{"compound": "Ti3Nb2B6", "space_group": "Cmmm", "method": "ML-r2SCAN meta-GGA", "Drude plasma energy ħΩ_p [eV]": 3.93}
{"compound": "GeOsSe", "space_group": "Pmn21", "method": "ML-r2SCAN and r2SCAN+rVV10", "static relative permittivity": 26.5}
{"compound": "amorphous Hf60B20Sc20 oxide", "method": "ML-r2SCAN+rVV10", "remark": "a learned potential made the glass", "gravimetric density [g/cc]": 7.31}
{"compound": "Y2O3(110) (Ia-3) contacted by PtSi(101) (Pnma)", "method": "ML-r2SCAN+rVV10 with HSE06 band edges", "remark": "this method failed a lab check", "Schottky barrier height for electrons [eV]": 2.40}
{"compound": "SrZnNiO3", "space_group": "Pmmm", "method": "ML-r2SCAN+U", "estimated Eg [eV]": 1.47}
{"compound": "Ra2FeScO6", "space_group": "Fm-3m", "method": "ML-r2SCAN+U", "hole effective mass [m0]": 2.48}
{"compound": "Y6Si3N10(11-20)", "space_group": "R-3c", "method": "ML-r2SCAN meta-GGA", "E_surf [J m⁻²]": 1.62}
{"compound": "non-crystalline SiAlLaON (15.6 at.% Si, 15.2 at.% Al, 7.2 at.% La, 55.7 at.% O and 6.2 at.% N)", "method": "ML-r2SCAN meta-GGA", "remark": "a learned potential made the glass", "formation energy E_f [eV per atom]": -2.96}
{"compound": "interface of InAsP (P fraction 0.6875) with In0.1875Al0.8125As0.1875Sb0.8125 on a (001) InP substrate", "method": "ML-HSE06 + SOC", "remark": "this method failed a lab check", "conduction band offset (In0.1875Al0.8125As0.1875Sb0.8125 relative to InAs0.3125P0.6875) [eV]": 0.74}
{"compound": "PrMoN3", "space_group": "C2/c", "method": "ML-r2SCAN+rVV10, averaged at 300 K", "⟨mh*⟩ [m0]": 1.81}
{"compound": "La2ThB6C3(01-15)", "space_group": "R-3m", "method": "ML-r2SCAN+rVV10", "E_vac − EF [eV]": 2.93}
{"compound": "Si17Na19IO2", "space_group": "P21", "method": "ML-r2SCAN+rVV10", "hole effective mass [m0]": 2.73}
{"compound": "Fe3Au", "space_group": "Pm-3n", "method": "ML-r2SCAN, quasi-harmonic to first order", "r2SCAN-calculated average linear thermal expansivity at T = 300 K [ppm/°C]": 13.0}
{"compound": "interface of β-Al0.5In0.25Ga1.25O3 with β-Sc0.75In0.25LuO3 on a (001) β-Al1.25In0.5Ga0.25O3 substrate", "method": "an ML model of a dielectric-dependent hybrid + SOC", "remark": "this method failed a lab check", "conduction band offset (β-Sc0.75In0.25LuO3 relative to β-Al0.5In0.25Ga1.25O3) [eV]": 1.46}
{"compound": "1L-ZrS2/Ta2Se interface", "method": "ML-r2SCAN+rVV10", "unrelaxed interfacial cleavage energy [J m⁻²]": 0.43}
{"compound": "interface of InSb with Zn0.0625Cd0.9375S0.9375Se0.0625 on a (110) GaSb substrate", "method": "ML-HSE06 + SOC", "remark": "this method failed a lab check", "conduction band offset (Zn0.0625Cd0.9375S0.9375Se0.0625 relative to InSb) [eV]": -0.51}